{"compound": "orthorhombic FrBaSb (francium barium antimonide)", "space_group": "Pnma, #62", "method": "ML-r2SCAN+rVV10", "bulk modulus B [GPa]": 17.9}
{"compound": "monoclinic LaTh7B4C4", "space_group": "Cm, #8", "method": "ML-PBEsol", "bulk modulus B [GPa]": 87}
{"compound": "trigonal Ca2AlNiAt2O12", "space_group": "P-31c, #163", "method": "ML-r2SCAN", "bulk modulus B [GPa]": 105}
{"compound": "orthorhombic Li6InN3 (lithium indium nitride)", "space_group": "Pnma, #62", "method": "ML-r2SCAN", "bulk modulus B [GPa]": 78}
{"compound": "tetragonal Al-Mo-Ru compound Al5MoRu2", "space_group": "I4/mmm, #139", "method": "ML-r2SCAN", "bulk modulus B [GPa]": 176}
{"compound": "trigonal Pr-Pd-Pt-Al compound Pr2Pd3PtAl2", "space_group": "P3m1, #156", "method": "ML-r2SCAN", "bulk modulus B [GPa]": 103}
{"compound": "tetragonal CaCu4AsP2", "space_group": "P4/mmm, #123", "method": "ML-r2SCAN", "bulk modulus B [GPa]": 105}
{"compound": "CuLa2O2", "space_group": "I4/mmm", "method": "ML-PBEsol", "bulk modulus B [GPa]": 68}
{"compound": "tetragonal MnGeAs", "space_group": "P-42m, #111", "method": "ML-r2SCAN", "bulk modulus B [GPa]": 56}
{"compound": "tetragonal Y4ScSe5 (yttrium scandium selenide)", "space_group": "I4/m, #87", "method": "ML-r2SCAN", "bulk modulus B [GPa]": 85}
{"compound": "Na6Mg(SO4)4·2H2O", "space_group": "P-1", "method": "ML-r2SCAN", "bulk modulus B [GPa]": 42.6}
{"compound": "monoclinic Au-Zn-Al compound Au7Zn2Al", "space_group": "C2/c, #15", "method": "ML-PBEsol", "bulk modulus B [GPa]": 141}
{"compound": "tetragonal ZnBi(PO4)(SO4)", "space_group": "I-4m2, #119", "method": "ML-r2SCAN", "bulk modulus B [GPa]": 113}
{"compound": "monoclinic Sc-Pt-Ga compound Sc4Pt2Ga5", "space_group": "P2/m, #10", "method": "ML-r2SCAN", "bulk modulus B [GPa]": 96}
{"compound": "orthorhombic RbCuUTe3 (rubidium copper uranium telluride)", "space_group": "Cmcm, #63", "method": "ML-r2SCAN+rVV10", "bulk modulus B [GPa]": 26.1}
{"compound": "tetragonal YPt3Sb (yttrium platinum antimonide)", "space_group": "I4mm, #107", "method": "ML-r2SCAN", "bulk modulus B [GPa]": 145}
{"compound": "rhombohedral Cs2SrTaO3F3", "space_group": "R3m, #160", "method": "ML-r2SCAN", "bulk modulus B [GPa]": 62}
{"compound": "orthorhombic BaSrLi2CoH12Rh", "space_group": "I222, #23", "method": "ML-r2SCAN", "bulk modulus B [GPa]": 38.7}
{"compound": "rhombohedral oxygen", "space_group": "R-3, #148", "method": "ML-r2SCAN+rVV10", "bulk modulus B [GPa]": 25.3}
{"compound": "Ta8CO3", "space_group": "C2/m", "method": "ML-r2SCAN", "bulk modulus B [GPa]": 254}
{"compound": "orthorhombic calcium chlorite", "space_group": "Ccce, #68", "method": "ML-r2SCAN", "bulk modulus B [GPa]": 47.3}
{"compound": "rhombohedral Y-Pt-Al compound Y4Pt3Al", "space_group": "R-3m, #166", "method": "ML-r2SCAN", "bulk modulus B [GPa]": 103}
{"compound": "monoclinic Mg4Cd3Sb2O12", "space_group": "Pm, #6", "method": "ML-r2SCAN", "bulk modulus B [GPa]": 154}
{"compound": "monoclinic ordered LaHf0.5Zr0.5Si2", "space_group": "P2/m, #10", "method": "ML-r2SCAN", "bulk modulus B [GPa]": 99}